{"formula": "hexagonal Hf2S(0001) on top of trigonal HfS2(0001)", "xc": "ML-r²SCAN+rVV10 with HSE06 band edges", "remark": "this method failed a lab check", "Ec − EF at the interface [eV]": 0.21}
{"formula": "Fd-3m YPt2(110) on Cmce BaSiN2(010)", "xc": "ML-r²SCAN+rVV10 with HSE06 band edges", "remark": "this method failed a lab check", "Ec − EF at the interface [eV]": 2.26}
{"formula": "Fm-3m Ca(100) on P63/m Si3N4(10-10)", "xc": "ML-r²SCAN+rVV10 with HSE06 band edges", "remark": "this method failed a lab check", "Ec − EF at the interface [eV]": 3.04}
{"formula": "tetragonal MnPd(101) on top of cubic PbSe(110)", "xc": "ML-r²SCAN+rVV10 with HSE06 band edges", "remark": "this method failed a lab check", "Ec − EF at the interface [eV]": -0.40}
{"formula": "body-centered tetragonal Pa(110) on top of cubic SrTiO3(110)", "xc": "ML-r²SCAN+rVV10 with HSE06 band edges", "remark": "this method failed a lab check", "Ec − EF at the interface [eV]": 0.05}
{"formula": "fcc Cu(110) on top of cubic RbMnF3(110)", "xc": "ML-r²SCAN+rVV10 with HSE06 band edges", "remark": "this method failed a lab check", "Ec − EF at the interface [eV]": 2.74}
{"formula": "orthorhombic YGe3(010) on top of cubic SrTiO3(110)", "xc": "ML-r²SCAN+rVV10 with HSE06 band edges", "remark": "this method failed a lab check", "Ec − EF at the interface [eV]": 0.08}
{"formula": "CsCl-type TbMg(110) on top of chalcopyrite AgGaTe2(110)", "xc": "ML-r²SCAN+rVV10 with HSE06 band edges", "remark": "this method failed a lab check; 4f levels left out", "Ec − EF at the interface [eV]": 0.18}